* Co2MnFeS4 (I-4), (103) surface: ML-r2SCAN meta-GGA ionization potential 5.4 eV
* BaSb6Sn (Fm-3m): ML-DFT-LDA bulk elastic modulus 52 GPa